Machine-learning estimates, not calculations

With surrogate r²SCAN+rVV10, we obtain for Ta(110) on VSi-ended V3Si(001) (A15 structure) (remark: this method has passed no lab check, and failed one on pairs that react) a separation work of 4.9 J/m².

With surrogate r²SCAN+rVV10, we obtain for the ruthenium(10-10) [P63/mmc]/trivanadium silicide (110) [Pm-3n] interface an ideal work of separation (W_sep) of 5.73 J/m².

With surrogate r²SCAN+rVV10, we obtain for the TiGa3(001) [I4/mmm]/copper diselenide (010) [Pnnm] interface an ideal work of separation (W_sep) of 2.3 J/m².

Calculations on the hafnium diboride (10-11) [P6/mmm]/yttrium dihydride (110) [Fm-3m] interface with surrogate r²SCAN+rVV10 yield an ideal work of separation (W_sep) of 2 J/m².

Calculations on Pm-3m PaIr3(110) on F-43m TiPtGe(110) with surrogate r²SCAN+rVV10 (remark: this method failed a lab check: work of separation) yield an ideal work of separation (W_sep) of 4.57 J/m².

Calculations on the C-terminated Ti3AlC(001)–vanadium(110) interface with surrogate r²SCAN+rVV10 (remark: this method has passed no lab check, and failed one on pairs that react) yield a separation work of 4.32 J/m².

Calculations on the titanium trialuminide (101) [I4/mmm]/Ca3PN(100) [Pm-3m] interface with surrogate r²SCAN+rVV10 (remark: this method failed a lab check: work of separation) yield an ideal work of separation (W_sep) of 2.05 J/m².

Calculations on the titanium disilicide (001) [Fddd]/VNi3(101) [I4/mmm] interface with surrogate r²SCAN+rVV10 yield an ideal work of separation (W_sep) of 4.74 J/m².

With surrogate r²SCAN+rVV10, we obtain for the cadmium diphosphide (100) [Pna21]/calcium oxide (100) [Fm-3m] interface an ideal work of separation (W_sep) of 0.56 J/m².

With surrogate r²SCAN+rVV10, we obtain for the tin(100) [I41/amd]/gadolinium scandate (110) [Pnma] interface (remark: this method failed a lab check: work of separation) an ideal work of separation (W_sep) of 0.62 J/m².

With surrogate r²SCAN+rVV10, we obtain for P21212 Pd7Se4(010) on Pnma NiGe(101) an ideal work of separation (W_sep) of 2.42 J/m².

Calculations on Im-3m W(110) on Pmmn Cu3Ge(001) with surrogate r²SCAN+rVV10 yield an ideal work of separation (W_sep) of 3.66 J/m².